Estimates from a network trained on simulations (not calculations)

According to ML-r2SCAN, the (10-11) surface plane of intermetallic FeSn₂ (P6₂22) has a work function φ of 4.27 eV. At the ML-r2SCAN level, a ScAu/3C-SiC(001) Schottky junction shows a γ_int of 1.51 J/m^2. At the ML-r²SCAN with HSE06's shift level, amorphous As11Se89 (remark: a learned potential made the glass; this method failed a lab check) shows a predicted optical band gap (Tauc) of 1.48 eV. According to ML-r²SCAN+rVV10, C₃H₁₀Cl₃HgN (P2₁/c) has a K0 of 16.0 GPa.